formula; method; remark; Young's modulus of elasticity [GPa]
amorphous As17Zn8Se75; ML-r²SCAN+rVV10; a learned potential made the glass; 15.6
glassy TiO2-doped HfO2 (16 mol% TiO2); ML-r²SCAN+rVV10; a learned potential made the glass; 147
amorphous V72Ti22Hf6 oxide; ML-r²SCAN+rVV10; a learned potential made the glass; 75
amorphous Hf41W30Ba29 oxide; ML-r²SCAN+rVV10; a learned potential made the glass; 57
amorphous La80Al13Bi7 oxynitride with 42% N; ML-r²SCAN+rVV10; a learned potential made the glass; 72
glassy Si0.73N0.16H0.11 (mass density 2.469 g cm⁻³); ML-r²SCAN+rVV10; a learned potential made the glass; 126
glassy Nb58Te23As19; ML-r²SCAN+rVV10; a learned potential made the glass; 87
glassy Se40Si36Ge24; ML-r²SCAN+rVV10; a learned potential made the glass; 44.4
amorphous Si55Ca45; ML-r²SCAN; "a learned potential made the glass; the modulus is about 15% above a fully relaxed glass's"; 52.7
glassy Te52Ge24In24; ML-r²SCAN+rVV10; a learned potential made the glass; 29.0
glassy Ga2O3-SiO2 (molar ratio 50.4:49.6); ML-r²SCAN+rVV10; a learned potential made the glass; 84
a-Fe72B16Co12; ML-r²SCAN; "a learned potential made the glass; the modulus is about 15% above a fully relaxed glass's"; 168